cubic ScNi$_{2}$Se$_{4}$ (Fd$\bar{3}$m) by ML-r²SCAN → formation energy -0.76 eV per atom
natrotantite (Na$_{2}$Ta$_{4}$O$_{11}$), neutral Na vacancy, at the Na-rich extreme by ML-r²SCAN → formation energy 5.07 eV
AuCrO2(AsO4) (I-43m) by ML-r²SCAN → shear modulus 19.5 GPa
Rb2LiAcBr6 (P-3m1) by ML-r2SCAN+rVV10 → electron effective mass 0.47 electron masses
LaInO3/CaZrO3 on SrTiO3(001) by an ML model of a dielectric-dependent hybrid + SOC (remark: this method failed a lab check) → hole barrier from the first layer into the second 0.72 eV
La–Si–Ti–O–N glass (21.6 at.% La, 15.2 at.% Si, 1.1 at.% Ti, 55.8 at.% O and 6.2 at.% N) by an ML model of a learned potential → density 4.99 g/cm³
La–Ti–Hf–O glass (17.8 at.% La, 12 at.% Ti, 6.5 at.% Hf and 63.7 at.% O) by ML-r2SCAN with HSE06's shift (remark: a learned potential made the glass; this method failed a lab check) → estimated Tauc gap 4.62 eV
hexagonal Hf$_{3}$AlB$_{8}$ (P6/mmm) by ML-r²SCAN → formation energy -0.76 eV per atom
hexagonal Ni$_{14}$IrPd (P$\bar{6}$2c) by ML-r²SCAN → plasma frequency 4.71 eV
Ca-terminated CaTiO$_{3}$(010) (orthorhombic perovskite structure) covered by Ag(001) by ML-r2SCAN+rVV10 (remark: this method failed a lab check) → work of separation 0.74 J/m²
Si(100)–ZrOs interface, with Se segregated at the interface by ML-r2SCAN with HSE06 band edges (remark: this method failed a lab check) → electron barrier 0.22 eV
Cs6Ce3ThTl2Te12 (P-1) by ML-HSE06 → estimated band gap 1.03 eV
monoclinic Tl$_{3}$CePu$_{2}$S$_{6}$ (C2/m) by ML-r2SCAN+rVV10 → formation energy -1.61 eV per atom
amorphous As87Al13 oxide by an ML model of a learned potential → density 3.40 g/cm³
monoclinic K$_{3}$AuO$_{3}$ (P2$_{1}$/c) by ML-r²SCAN → bulk modulus 40.1 GPa
orthorhombic V$_{2}$W$_{2}$O$_{11}$ (P2$_{1}$2$_{1}$2$_{1}$) by ML-r2SCAN+U+rVV10 → hole mass 4.9 m_e
amorphous Fe59Ge33Zn8 by ML-r²SCAN (remark: a learned potential made the glass) → density 7.61 g/cm³
AlW/Al$_{2}$O$_{3}$ by ML-r²SCAN (remark: a learned potential made the glass) → unrelaxed work of separation 1.71 J/m²
tetragonal YTh$_{2}$Si$_{2}$ (I4/mmm) by ML-r²SCAN → plasma frequency 3.12 eV
In$_{x}$Al$_{1-x}$As (x = 0.3125)/In$_{x}$Al$_{1-x}$As (x = 0.5) interface on In$_{0.125}$Ga$_{0.875}$As(001) by ML-HSE06 + SOC (remark: this method failed a lab check) → electron barrier from the first layer into the second -0.22 eV
TlGa2Se3 (Immm) by ML-r2SCAN+rVV10 → bulk modulus 36.1 GPa
La–B–O glass (37.6 at.% La, 2.4 at.% B and 60 at.% O) by ML-r2SCAN+rVV10 (remark: a learned potential made the glass) → density 6.12 g/cm³
trigonal Li$_{2}$Sn$_{2}$Te$_{3}$ (P$\bar{3}$m1), Te self-interstitial by ML-r2SCAN with HSE06 band edges (remark: further charges may be stable) → transition level above valence band (+1/0) 0.20 eV
MoRu4Al3 (P4/mmm) by ML-r²SCAN → plasma frequency 4.12 eV